Machine-learning estimates, not calculations

Task: estimate the surrogate HSE result for a vacancy of Si next to interstitial C in diamond cubic Si (space group Fd-3m).
Answer: binding energy (positive if they attract) (Fermi level at the valence band's top) 2.93 eV

Task: estimate the ML-predicted r²SCAN result for Pd diffusing interstitially in fluorite-type calcium difluoride (space group Fm-3m) (+1 charge state).
Answer: migration barrier 1.64 eV

Task: estimate the ML-predicted HSE result for a complex of a Ba-on-Hf substitution and a Si-on-Zr substitution in ordered Hf0.5Zr0.5O2 (space group Pc) (ordered alloy structure).
Answer: binding energy (positive if they attract) (between neutral defects) 1.73 eV

Task: estimate the ML-predicted HSE result for a complex of a Ca-on-Al substitution and a Te-on-N substitution in aluminium nitride (remark: shallow levels aren't counted).
Answer: transition level above valence band (+1/0) 1.57 eV

Task: estimate the ML-predicted HSE result for a complex of a S-on-P substitution and a F interstitial in indium monophosphide.
Answer: binding energy (positive if they attract) (between neutral defects) 1.6 eV

Task: estimate the ML-predicted HSE result for a complex of an Y-on-Ti substitution and a C interstitial in rutile titanium(IV) oxide (space group P42/mnm).
Answer: binding energy (positive if they attract) (between neutral defects) 2.6 eV

Task: estimate the ML-estimated HSE result for interstitial Cr next to interstitial O in bixbyite In2O3 (space group Ia-3).
Answer: binding energy (positive if they attract) (Fermi level at the conduction band's bottom) 1.74 eV

Task: estimate the surrogate HSE result for Al on Si's site next to Se on Si's site in 3C-SiC (space group F-43m) (remark: shallow levels aren't counted).
Answer: transition level above valence band (+1/0) 2.12 eV

Task: estimate the ML-estimated HSE result for a complex of a P-on-Zn substitution and a Ti-on-Zn substitution in zinc-blende ZnS (space group F-43m) (remark: shallow levels aren't counted).
Answer: transition level above valence band (0/-1) 2.5 eV

Q: What does ML-predicted r²SCAN give for Sb diffusing interstitially in cuprite red copper oxide (space group Pn-3m) (+1 charge state)?
A: The migration barrier is 0.59 eV.

Task: estimate the ML-estimated r²SCAN result for Mn diffusing interstitially in bixbyite scandium sesquioxide (space group Ia-3) (+2 charge state).
Answer: migration barrier 1.12 eV

Q: What does surrogate HSE give for a complex of a B-on-Si substitution and a Ge-on-Si substitution in sinoite (disilicon dinitride oxide)?
A: The binding energy (positive if they attract) (B_Si(-1) + Ge_Si(0) → B_Si–Ge_Si(-1)) is 0.17 eV.

Task: estimate the ML-HSE result for a complex of a K-on-La substitution and a N interstitial in hexagonal lanthanum sesquioxide (remark: shallow levels aren't counted).
Answer: transition level above valence band (+1/0) 1.59 eV

Q: What does ML-HSE give for a complex of an O interstitial and an O interstitial in germanium?
A: The binding energy (positive if they attract) (O_i(0) + O_i(0) → O_i–O_i(0)) is 0.6 eV.

Q: What does ML-predicted HSE give for a complex of a P-on-Sn substitution and a Zr-on-Sn substitution in rutile tin(IV) oxide (space group P42/mnm)?
A: The binding energy (positive if they attract) (P_Sn(+1) + Zr_Sn(0) → P_Sn–Zr_Sn(+1)) is 0.26 eV.

Task: estimate the ML-predicted HSE result for a complex of a C-on-B substitution and a Hf-on-B substitution in h-boron nitride (space group P63/mmc).
Answer: binding energy (positive if they attract) (C_B(-1) + Hf_B(-1) → C_B–Hf_B(-2)) 1.39 eV

Q: What does ML-predicted HSE give for a complex of a Re-on-W substitution and a Ti-on-W substitution in tungstenite (tungsten(IV) sulfide) (space group P63/mmc) (remark: shallow levels aren't counted)?
A: The transition level above valence band (0/-1) is 0.19 eV.

Q: What does surrogate HSE give for a complex of a Be-on-Zn substitution and a Ga-on-Zn substitution in zinc telluride?
A: The binding energy (positive if they attract) (between neutral defects) is 0.11 eV.

Task: estimate the surrogate HSE result for a complex of an Al-on-Ga substitution and a F-on-Sb substitution in gallium(III) antimonide.
Answer: binding energy (positive if they attract) (Fermi level at the conduction band's bottom) 0.54 eV

Task: estimate the ML-HSE result for a complex of a La-on-Ge substitution and a Si-on-Ge substitution in hexagonal germanium(IV) oxide.
Answer: binding energy (positive if they attract) (La_Ge(+2) + Si_Ge(0) → La_Ge–Si_Ge(+2)) 0.56 eV

Task: estimate the ML-predicted HSE result for a complex of a substitutional Zn impurity and a Cu interstitial in diamond (carbon) (remark: shallow levels aren't counted).
Answer: transition level above valence band (+1/0) 0.9 eV

Q: What does ML-r²SCAN give for W migration by the interstitial mechanism in Y3Al5O12 (space group Ia-3d) (garnet, charge +1)?
A: The migration barrier is 1.17 eV.

Q: What does ML-HSE give for a complex of a C-on-Si substitution and a Ga-on-Si substitution in zinc-blende Si0.5Ge0.5 (ordered alloy structure)?
A: The binding energy (positive if they attract) (C_Si(0) + Ga_Si(-1) → C_Si–Ga_Si(-1)) is 0.09 eV.

Task: estimate the estimated r²SCAN result for the Sc–vacancy pair moving on the Zr sublattice in tetragonal zirconium(IV) oxide (space group P42/nmc) (-5 charge state).
Answer: migration barrier 2.97 eV